A fitted model's guesses for known or invented materials (not simulated directly)

ML-r²SCAN gives CuGa3N2S2 in P-1 an effective mass of holes of 1.37 m₀. ML-HSE06 predicts that Ba3Ga4O9 in R32 has an ε∞ of 3.25. an ML model of a dielectric-dependent hybrid with spin–orbit coupling predicts that the junction between PbHfxGe1−xO3 (x = 0.25) and SrTiO3 (substrate: Ba0.5Sr0.5TiO3(001)) (remark: this method failed a lab check) has a band offset VBM(PbHf0.25Ge0.75O3) − VBM(SrTiO3) of 0.48 eV. ML-RPBE gives a (001)-oriented surface of ErMgAsO in P4/nmm a RPBE ΔE_ads(*H) of 0.64 eV. ML-r2SCAN0 gives Ag5AlO4 in Pbca (remark: without LO-TO splitting) a highest-frequency Γ mode without LO–TO splitting of 771 cm^-1. ML-r2SCAN+rVV10 predicts that a neutral selenium monovacancy in Ba2Sr2IrPt3Se4 in R3 (Se-rich) has a formation energy E_f of 3.37 eV. ML-r²SCAN predicts that HfTa on amorphous ZrO2 with 2 O/nm² between them (remark: a learned potential made the glass; this method failed a lab check) has an effective gate work function φm,eff of 3.69 eV. ML-r²SCAN gives the (010) surface of UZr3N4 in P2/c a surface energy γ of 1.60 J/m2. ML-r²SCAN predicts that a dilute Bi impurity in body-centered cubic molybdenum has a solution energy relative to the elemental solute of 2.33 eV. ML-r²SCAN gives a (110)-oriented surface of CuPt5Al2 in Immm a work function Φ of 4.97 eV. ML-r²SCAN predicts that V2Sn9O7 in P-31c has a shear modulus G of 27.0 GPa. ML-r2SCAN+rVV10 with HSE06 band edges predicts that C on Sb's site in Al2SbAs in P-4m2 (remark: further charges may be stable) has an acceptor ionization energy (-1/0) of 0.04 eV.